1. Bi2InSe4 (R-3m): ML-r²SCAN+rVV10 energy of formation -0.4 eV per atom